| Formula | Space group | System | Theory | Median free path of the heat carriers [nm] |
|---|---|---|---|---|
| NaSbO3 | R3c | at 300 K | ML-DFT-r2SCAN | 48 |
| K₂LiRhCl₆ | P3̄m1 | at 300 K | ML-r2SCAN+rVV10 | 5.9 |
| MgAl2TiO6 | C2/c | at 300 K | ML-DFT-r2SCAN | 48 |
| Sn15TiO17 | Pmm2 | at 300 K | ML-r2SCAN+rVV10 | 52 |
| Rb₂GeMnBr₆ | P4/nmm | at 300 K | ML-r2SCAN+U+rVV10 | 2.59 |
| K₄Zn₂Sn₂Ge₂Te₉ | Amm2 | at 300 K | ML-r2SCAN+rVV10 | 7.8 |
| Sr₂SiO₄ (strontium orthosilicate) | R3̄ | at 300 K | ML-DFT-r2SCAN | 15.7 |
| GeP₂ (germanium diphosphide) | Pbam | at 300 K | ML-r2SCAN+rVV10 | 78 |
| C₄H₁₃GaN₂ | P1̄ | at 300 K | ML-DFT-r2SCAN | 11.4 |
| KLi₆BiO₆ | R3̄m | at 300 K | ML-DFT-r2SCAN | 45 |
| V6CuHgW12O53 | P-1 | at 300 K | ML-DFT-r2SCAN | 9.2 |
| LiTiSn3Ge4O13 | P21/c | at 300 K | ML-DFT-r2SCAN | 22.9 |